Machine-learning estimates:

With ML-r2SCAN+rVV10 with HSE06 band edges, we obtain for Pm-3m PrB6(111) on Cmc21 Bi2GeO5(100) (remark: this method failed a lab check; 4f levels left out) an n-type Schottky barrier of 0.52 eV.

With ML-r2SCAN with HSE06 band edges, we obtain for a vacant P site (Vac_P) in tetragonal ordered CdSn0.5Si0.5P2 (I-4) (remark: further charges may be stable) an E(+/0) - E_VBM of 0.94 eV.

With ML-r2SCAN+rVV10 with HSE06 band edges, we obtain for a Na2S(110) [Fm-3m]/Ba2MgWO6(100) [Fm-3m] heterostructure a valence band step from Ba2MgWO6 to Na2S of 1.54 eV.

Calculations on Mn vacancy migration in triclinic BaMnO3 (P-1) (ion charge: 2, path: the easiest) with ML-r2SCAN+U on a learned potential's paths yield a migration energy of 2.04 eV.

With ML-HSE06 + spin-orbit coupling, we obtain for an In0.3125Al0.6875As0.8125P0.1875/AlAs0.375Sb0.625 heterostructure on a (001) GaAs0.875Sb0.125 substrate (remark: this method failed a lab check) a conduction band step from In0.3125Al0.6875As0.8125P0.1875 to AlAs0.375Sb0.625 of -0.14 eV.

Calculations on amorphous Fe68Al17P15 oxide with ML-r2SCAN with HSE06's shift (remark: a learned potential made the glass; this method failed a lab check) yield an estimated band gap energy by the Tauc method of 4.12 eV.

With an ML model of a learned potential, we obtain for melt-quenched amorphous Ge26Sb9Se65 a density (d) of 4.24 g/cm^3.

With ML-r2SCAN+rVV10, we obtain for amorphous Mg54Co22La13Si11 oxide (remark: a learned potential made the glass) a Young's modulus of elasticity of 104 GPa.

With ML-r²SCAN, we obtain for an isolated Mn impurity in hexagonal Hf (P6_3/mmc) an enthalpy of solution from the pure element of 0.42 eV.

Calculations on Mo3Ge on ZnO(000-1) with ML-r²SCAN yield an interfacial energy γ of 0.71 J/m^2.

With ML-r²SCAN, we obtain for the (211) surface of BaCdBe(SO4)F4 (Pmma) an IP of 7.44 eV.

With ML-HSE06, we obtain for melt-quenched amorphous Si0.9Mg0.1O1.9 (remark: a learned potential made the glass) an estimated band gap (tail states included) of 5.90 eV.

With ML-r²SCAN, we obtain for crystalline Ta3Sb on ZrO2 (remark: a learned potential made the glass) an unrelaxed work of separation of 2.41 J/m^2.

With ML-r²SCAN, we obtain for NbIr3 deposited on BeTe(110) an interfacial energy γ of 1.50 J/m^2.

Calculations on the (10-10) facet of hexagonal NaSi2Ti9 (P6_3/mmc) with ML-r²SCAN yield a work function Φ of 3.52 eV.

Calculations on tetragonal Ni2O5Se (I4_1/amd) with ML-r2SCAN+U and HSE06 yield an ε∞ of 3.64.

Calculations on a CaMoO4(001) [I4_1/a]/SiC(110) [F-43m] heterostructure with ML-r2SCAN+rVV10 with HSE06 band edges yield a valence band step from SiC to CaMoO4 of -2.89 eV.

With ML-r2SCAN+rVV10, we obtain for CuAu(101) bonded to CeO2(111) (fluorite type) (remark: this method failed a lab check) a W_sep of 1.03 J/m^2.

Calculations on Li3V3Ru6Pt8 (P4/mmm) with ML-r²SCAN yield a formation energy from the elements of -0.40 eV/atom.

Calculations on monoclinic Ag2InO5Sb (C2) with ML-r2SCAN+rVV10 yield a formation energy from the elements of -1.18 eV/atom.

Calculations on rhombohedral LiO12Sb3Zr2 (R-3c) with ML-r²SCAN yield a mh of 2.87 mₑ.

Calculations on monoclinic BaGaLaO4 (Cc) with ML-r²SCAN yield an electron band mass of 0.70 mₑ.

Calculations on monoclinic Nd2PbSe8Si2 (Cc) with ML-r2SCAN+rVV10 yield a formation energy from the elements of -1.21 eV/atom.

With ML-r2SCAN+rVV10, we obtain for melt-quenched amorphous Co29Ge11H60 (2.153 g/cc) (remark: a learned potential made the glass) a Young's modulus of elasticity of 125 GPa.